A fitted model's guesses for materials that may not exist.

tetragonal Pt5Au2Sn (space group I4/mmm, #139); ML-DFT-r2SCAN; elastic constant (C44): 57.7 GPa
orthorhombic GaCoSbO6 (space group Ibca, #73); ML-r2SCAN and HSE06; elastic constant (C44): 110.4 GPa
rhombohedral CuUO3 (space group R3c, #161); ML-r2SCAN+U and HSE06; elastic constant (C44): 29.8 GPa
Ag2MgHfS4 (space group I-4); ML-DFT-r2SCAN; elastic constant (C44): 11.1 GPa
tetragonal Zr2PdZn (space group P4/mmm, #123); ML-DFT-r2SCAN; elastic constant (C44): 47.1 GPa
YPd2Cu2Ag (space group Imm2); ML-DFT-r2SCAN; elastic constant (C44): 52.0 GPa
triclinic C13H10CdFRbO5 (space group P-1, #2); ML-r2SCAN+rVV10; elastic constant (C44): 7.1 GPa
monoclinic Sr2MnAg3 (space group Cm, #8); ML-DFT-r2SCAN; elastic constant (C44): 23.2 GPa
Sr6SiSn2PoSe11 (space group C2/c); ML-r2SCAN+rVV10; elastic constant (C44): 20.6 GPa
C20H18Cr (space group P21/c); ML-r2SCAN+rVV10; elastic constant (C44): 9.3 GPa
orthorhombic Sr3Y4Fe3Ge9Ir14 (space group Imm2, #44); ML-DFT-r2SCAN; elastic constant (C44): 72.1 GPa
rhombohedral GdTa4Al2IrW (space group R3m, #160); ML-DFT-r2SCAN; elastic constant (C44): 83.2 GPa